Surrogate-model predictions

When Cu on Zn's site next to Cu on Zn's site in wurtzite ZnO (P63mc) is calculated with estimated HSE06 (remark: shallow levels aren't counted), the trap level Et − Ev (0/−1) is 2.5 eV.

When the O self-interstitial next to a Li-on-Hf substitution in monoclinic HfO2 (P2_1/c) is calculated with ML-HSE06 (remark: shallow levels aren't counted), the trap level Et − Ev (+1/0) is 1.1 eV.

When a Zn-on-Si substitution next to a B-on-Si substitution in 3C-SiC (F-43m) is calculated with estimated HSE06 (remark: shallow levels aren't counted), the trap level Et − Ev (−1/−2) is 1.08 eV.

When an O monovacancy next to a W-on-Al substitution in α-Al2O3 (R-3c) is calculated with surrogate HSE06 (remark: shallow levels aren't counted), the trap level Et − Ev (+3/+2) is 2.57 eV.